Estimates for ideal, clean interfaces

Within ML-predicted r2SCAN+rVV10, an Ag(111)/ScB12(111) stack is found to have a work of separation of 2.4 J/m². P42/mnm RuO2(110) on P4/mbm Mo3B2(100) was studied in ML-predicted r2SCAN+rVV10, where its work of separation equals 4.3 J/m². Within ML-predicted r2SCAN+rVV10, a TiO2(100) (P42/mnm)/BeO(11-20) stack is found to have a work of separation of 0.7 J/m². Within ML-predicted r2SCAN+rVV10, an AlB2(0001)/Na2PtO2(011) stack (remark: this method failed a lab check: work of separation) is found to have a work of separation of 0.9 J/m². Pm-3m LaCd(100) on R-3m KYS2(10-14) was studied in ML-predicted r2SCAN+rVV10 (remark: this method failed a lab check: work of separation), where its work of separation equals 0.9 J/m². F-43m AlP(100) on Fm-3m LaN(100) was studied in ML-predicted r2SCAN+rVV10, where its work of separation equals 2.1 J/m². Fm-3m Rh(100) on I4/mmm Sr2TiO4(001) was studied in ML-predicted r2SCAN+rVV10 (remark: this method failed a lab check: work of separation), where its work of separation equals 1.4 J/m². Within ML-predicted r2SCAN+rVV10, a Co2FeAl(110)/orthorhombic BaTiO3(010) stack (remark: this method failed a lab check: work of separation) is found to have a work of separation of 1.4 J/m². an YB2(10-11)/ZnSnF6(01-12) stack was studied in ML-predicted r2SCAN+rVV10 (remark: this method failed a lab check: work of separation), where its work of separation equals 1.1 J/m². Within ML-predicted r2SCAN+rVV10, a ZnSnAs2(110)/SrNiF6(10-10) stack is found to have a work of separation of 1.1 J/m². Within ML-predicted r2SCAN+rVV10, P-3m1 Cs2PtC2(10-10) on P4bm Ba2TiSi2O8(100) is found to have a work of separation of 0.5 J/m². a Hf(10-10)/Ta3B2(100) stack was studied in ML-predicted r2SCAN+rVV10, where its work of separation equals 4.6 J/m².